These notes report only estimates from a machine-learned model of what the named methods would give, not calculations or measurements. Some random noise has been added.

For a complex of one vacancy and one Zn and three Ga on adjoining lattice sites in Si, the ML-HSE06 full dissociation energy (cost of separating the cluster into a vacancy and individual dopants, all neutral) is 6.1 eV.
Using ML-HSE06, we find that the attachment energy (one extra neutral interstitial joining a neutral cluster, positive if bound) for the complex formed when the Pt interstitial joins the dopant-decorated vacancy TeV in silicon is about 4.32 eV.
ML-HSE06 predicts the sequential binding energy (energy with which the preformed neutral cluster holds one further neutral interstitial) for a vacancy with one Be on neighbouring lattice sites in silicon with an interstitial H atom attached to be 2.89 eV.
Next is a single Na atom replacing Si and the Ga-on-Si substitution side by side in SiGe, ordered as zinc blende (the real alloy is random), where ML-HSE06 puts the binding energy (neutral pair relative to its separate neutral parts, positive if bound) at 0.6 eV.
The short answer is that the ML-HSE06 neutral binding energy (referenced to the two isolated neutral defects, positive if pairing is favoured) for interstitial Ni with substitutional Se as its nearest neighbour in germanium is 0.6 eV.
For the neutral-pair binding energy (positive when the pair is more stable than its separate neutral parts) for substitutional F on the Si site paired with Ni substituting for Si at nearest-neighbour distance in Si, the ML-HSE06 value is 2.3 eV.
For the neutral-interstitial binding energy for the Ti_i defect bound to a single SV defect in germanium, the ML-HSE06 value is 2.8 eV.
Property: total vacancy-dopant binding energy; system: a dopant-vacancy complex of composition In3CV in Si (remark: all defects neutral); ML-HSE06 value: 5.1 eV.
The ML-HSE06 number for the pair stabilization energy (energy saved by combining two neutral defects into a neutral complex) of the first-neighbour pair formed by a single In atom replacing Ge and the Au_Ge substitutional defect in SiGe (F-43m) is 0.3 eV.
Question: For the first-neighbour pair formed by the Ni_i defect and one Hf atom in place of a host Ge atom in SiGe (remark: all defects neutral), what is the defect-defect binding energy in ML-HSE06? Answer: 0.5 eV.
If ML-HSE06 is used for a defect pair in silicon with Ru at an interstitial site next to substitutional Ca, the resulting binding energy (neutral pair relative to its separate neutral parts, positive if bound) is 2.60 eV.
The predicted pair binding energy (neutral charge states, negative if unbound) for the Pt-on-Ge substitution with one Ba atom in place of a host Ge atom as its nearest neighbour in SiGe (F-43m), using ML-HSE06, is 1.4 eV.
Q: What is the ML-HSE06 trap binding energy (last interstitial only, all species neutral, positive if trapped) for a single Nb interstitial bound to the vacancy-dopant cluster B2V in silicon? A: 3.8 eV.
We consider Ge containing S on a host lattice site and a single Ta interstitial as nearest neighbours (remark: all defects neutral), for which the ML-HSE06 defect-pair binding energy is 1.9 eV.
ML-HSE06 puts the neutral complex binding energy for one Ru atom in an interstitial position paired with an interstitial N atom at nearest-neighbour distance in Ge (Fd-3m) at 2.29 eV.
For interstitial S bound to the dopant-decorated vacancy S3V in Ge (Fd-3m) (remark: all defects neutral), the interstitial trapping energy expected from ML-HSE06 is about 1.8 eV.
With the ML-HSE06 functional, the interstitial trapping energy for the Al_i defect bound to a monovacancy with one In substituted in its first shell in germanium (remark: all defects neutral) works out to 4.1 eV.
